## Ta$_4$Si (space group #65)
ML-r2SCAN meta-GGA results
N(E$_F$): 0.590 per eV per atom

## Cu$_2$ZnGeO$_4$ (space group #10)
ML-r2SCAN meta-GGA results
cohesive energy E$_c$: 4.38 eV/atom

## Ca4As2O (space group I4/mmm)
ML-r2SCAN meta-GGA results
estimated ∂E$_g$/∂(ln V): 1.25 eV

## ThPd2Si2 (space group I4/mmm)
ML-r2SCAN meta-GGA results
N(E$_F$): 0.402 per eV per atom

## Ag2TiTeO6 (space group R3)
ML-r2SCAN shifted to the HSE06 gap results
birefringence in the long-wavelength limit: 0.054

## Ag2Co2GeS6 (space group C2/m)
ML-r2SCAN with spin–orbit coupling results
conduction band spin splitting parameter α$_c$: 0.0000 eV Å

## Y$_2$TiN$_3$ (space group #71)
ML-r2SCAN meta-GGA results
interband contribution to ε$_2$ at 5 eV: 5.49

## LaPt$_2$NiAl (space group #119)
ML-r2SCAN meta-GGA results
reflectance at a wavelength of 450 nm: 52.4 %

## TaIrGa (space group #62)
ML-r2SCAN meta-GGA results
unscreened plasma energy (minimum over polarisation directions): 2.96 eV

## W$_7$Mn$_2$Pt$_3$ (space group #123)
ML-r2SCAN meta-GGA results
interband contribution to ε$_2$ at 5 eV: 13.4

## Ti$_5$Zn$_2$C$_3$ (space group #166)
ML-r2SCAN meta-GGA results
interband contribution to ε$_2$ at 1.5 eV: 16.2

## Ta$_3$V$_8$Au (space group #156)
ML-r2SCAN meta-GGA results
maximum magnetic moment on an individual atom: 0.41 μ_B